# Surrogate-model predictions for real and hypothetical materials (not first-principles results)

Crystal; Symmetry; System; Functional; Result
hexagonal C6 Nb7 Sc3; P6_3mc; (10-11) surface plane; ML-r2SCAN meta-GGA; surface energy σ 2.37 J/m^2
monoclinic Ge2 S4 Si1; P2_1/c; -; ML-r²SCAN and r²SCAN+rVV10; ε∞ 6.14
rhombohedral O3 Sr1 Ti1; R-3; (0001) surface plane; ML-RPBE; RPBE-calculated hydrogen adsorption energy ΔE_H* 0.84 eV
Zr3N4; P21/m; -; ML-r2SCAN meta-GGA; estimated electronic band gap 1.03 eV